Estimates, from a fitted model

ML-estimated lattice thermal conductivity (NbNiGe): 4.90 W/(m K)